Rough figures, taken from calculations and perturbed at random

zinc-blende SiGe [F-43m], C on Si's site next to a vacancy of Si, an ordered alloy by approximate DFT-HSE06 (remark: C_Si–v_Si can rearrange into a lower defect; C_Si(0) can rearrange into a lower defect) => pair binding energy for C_Si[0] + Va_Si[+] → (C_Si-Va_Si)[+] (positive = bound) 0.19 eV
wurtzite AlN [P63mc], Ge on Al's site next to Si on Al's site by approximate DFT-HSE06 => pair binding energy for Fermi energy at the valence band edge (positive = bound) -0.21 eV
zinc-blende GaAs [F-43m], Be on Ga's site next to Ga on As's site by approximate DFT-HSE06 => pair binding energy for Fermi energy at the conduction band edge (positive = bound) -1 eV
rock-salt MgO, Na–Ti complex (Na_Mg–Ti_Mg) by approximate DFT-HSE06 => pair binding energy for Na_Mg[-] + Ti_Mg[+] → (Na_Mg-Ti_Mg)[0] (positive = bound) 0.44 eV
baddeleyite-type HfO2, Mg–S complex (Mg_Hf–S_O) by approximate DFT-HSE06 => pair binding energy for Mg_Hf[2-] + S_O[2+] → (Mg_Hf-S_O)[0] (positive = bound) 1.93 eV
wurtzite GaN [No. 186], Mn–P complex (Mn_Ga–P_N) by approximate DFT-HSE06 => pair binding energy for Fermi energy at mid-gap (positive = bound) 0.57 eV
sinoite (Si2N2O), B–vacancy complex (B_Si–Va_O) by approximate DFT-HSE06 => pair binding energy for B_Si[0] + Va_O[0] → (B_Si-Va_O)[0] (positive = bound) 2.82 eV
4H-SiC [No. 186], Ge–vacancy complex (Ge_Si–Va_C) by approximate DFT-HSE06 => pair binding energy for Ge_Si[0] + Va_C[-] → (Ge_Si-Va_C)[-] (positive = bound) 0.64 eV
zinc-blende CdTe, Ag–In complex (Ag_Cd–In_Cd) by approximate DFT-HSE06 => pair binding energy for Fermi energy at the valence band edge (positive = bound) -0.16 eV
HfZrO4 [Pc], Ta on Hf's site next to a vacancy of Hf, an ordered alloy by approximate DFT-HSE06 (remark: Ta_Hf–v_Hf(-5) may not be converged; v_Hf can rearrange into a lower defect) => pair binding energy for Ta_Hf[-] + Va_Hf[4-] → (Ta_Hf-Va_Hf)[5-] (positive = bound) 0.08 eV
beta-Ga2O3 [No. 12], Ti–Zn complex (Ti_Ga–Zn_Ga) by approximate DFT-HSE06 => pair binding energy for Ti_Ga[+] + Zn_Ga[-] → (Ti_Ga-Zn_Ga)[0] (positive = bound) 0.44 eV
alpha-Al2O3 [R-3c], Mg on Al's site next to a vacancy of Al by approximate DFT-HSE06 (remark: Mg_Al–v_Al(+2) can rearrange into a lower defect; the host may rearrange around Mg_Al–v_Al(+2); Mg_Al–v_Al can rearrange into a lower defect; v_Al(+3) can rearrange into a lower defect; the host may rearrange around v_Al(+3); v_Al can rearrange into a lower defect) => pair binding energy for Fermi energy at the valence band edge (positive = bound) 0.7 eV
bixbyite In2O3 [Ia-3], Al on In's site next to Mg on In's site by approximate DFT-HSE06 => pair binding energy for neutral pair from neutral constituents (positive = bound) 0.37 eV
diamond cubic Si [Fd-3m], P on Si's site next to interstitial Si by approximate DFT-HSE06 (remark: P_Si–Si_i(0) has rearranged away from the named sites) => pair binding energy for Fermi energy at mid-gap (positive = bound) 0.52 eV
rhombohedral LaAlO3 [R-3c], Hf on Al's site next to a vacancy of Al by approximate DFT-HSE06 => pair binding energy for neutral pair from neutral constituents (positive = bound) 4.31 eV
zinc-blende GaP [No. 216], H–H complex (H_i–H_i) by approximate DFT-HSE06 => pair binding energy for Fermi energy at the valence band edge (positive = bound) -0.1 eV
monoclinic ZrO2 [P21/c], Ge on Zr's site next to Ta on Zr's site by approximate DFT-HSE06 => pair binding energy for Fermi energy at mid-gap (positive = bound) 0.34 eV
rutile GeO2 [No. 136], As–H complex (As_Ge–H_i) by approximate DFT-HSE06 => pair binding energy for As_Ge[+] + H_i[+] → (As_Ge-H_i)[2+] (positive = bound) -0.52 eV
wurtzite ZnO [No. 186], Ga–Si complex (Ga_Zn–Si_Zn) by approximate DFT-HSE06 => pair binding energy for Fermi energy at mid-gap (positive = bound) -1.31 eV
2H-MoS2, O–Re complex (O_S–Re_Mo) by approximate DFT-HSE06 (remark: the donor level of Re_Mo is probably too deep) => pair binding energy for O_S[0] + Re_Mo[0] → (O_S-Re_Mo)[0] (positive = bound) 0.1 eV
2H-WSe2, Nb–vacancy complex (Nb_W–Va_W) by approximate DFT-HSE06 => pair binding energy for Nb_W[-] + Va_W[0] + h⁺ → (Nb_W-Va_W)[0] (positive = bound) 0.66 eV
CuAu-I ordered InGaAs2 [P-4m2], Si on Ga's site next to Te on As's site, an ordered alloy by approximate DFT-HSE06 => pair binding energy for Fermi energy at mid-gap (positive = bound) -0.49 eV
ZrSiO4 [No. 141], vacancy–H complex (Va_O–H_i) by approximate DFT-HSE06 => pair binding energy for Va_O[2+] + H_i[+] → (Va_O-H_i)[3+] (positive = bound) -0.42 eV
C [Fd-3m], Be on C's site next to P on C's site by approximate DFT-HSE06 => pair binding energy for Fermi energy at the conduction band edge (positive = bound) 1.81 eV
indium gallium zinc oxide InGaZnO4 [No. 10], N–Sn complex (N_O–Sn_Ga), chemically ordered alloy by approximate DFT-HSE06 (remark: the host may rearrange around N_O–Sn_Ga(+3); the host may rearrange around N_O(+2)) => pair binding energy for N_O[2+] + Sn_Ga[+] → (N_O-Sn_Ga)[3+] (positive = bound) -0.76 eV
low quartz (SiO2), O–O complex (O_i–O_i) by approximate DFT-HSE06 => pair binding energy for O_i[-] + O_i[-] → (O_i-O_i)[2-] (positive = bound) 0.68 eV
rutile SnO2, N–Zn complex (N_O–Zn_Sn) by approximate DFT-HSE06 => pair binding energy for N_O[0] + Zn_Sn[2-] → (N_O-Zn_Sn)[2-] (positive = bound) -0.01 eV
cubic Sc2O3 [Ia-3], Zr on Sc's site next to interstitial H by approximate DFT-HSE06 => pair binding energy for Zr_Sc[+] + H_i[+] → (Zr_Sc-H_i)[2+] (positive = bound) -0.43 eV
copper oxide Cu2O [No. 224], Mg–vacancy complex (Mg_Cu–Va_Cu) by approximate DFT-HSE06 (remark: the host may rearrange around Mg_Cu(-1)) => pair binding energy for Fermi energy at the conduction band edge (positive = bound) 1.61 eV
hexagonal BN, Mg–vacancy complex (Mg_B–Va_N) by approximate DFT-HSE06 => pair binding energy for Mg_B[0] + Va_N[+] → (Mg_B-Va_N)[+] (positive = bound) 3.51 eV